Machine-learning estimates, not calculations

ML-HSE06 predicts that the F_O-Te_O complex in polar orthorhombic HfO2 (Pca21) has a binding energy with pair and constituents neutral of 0.61 eV.

surrogate HSE06 gives the Ba_Zr-Ca_Zr pair in monoclinic ZrO2 a neutral binding energy of 1.46 eV.

estimated HSE06 predicts that substitutional Hf on the Mg site with the Ag_Mg substitutional defect as its nearest neighbour in rock-salt MgO has an energy released by the reaction Ag_Mg(0) + Hf_Mg(+2) → Ag_Mg–Hf_Mg(+2) of 0.15 eV.

surrogate HSE06 predicts that a copper interstitial beside a vacancy on the aluminum site in rhombohedral LaAlO3 has a binding energy (positive if they attract) (v_Al(-3) + Cu_i(+1) → v_Al–Cu_i(-2)) of 2.13 eV.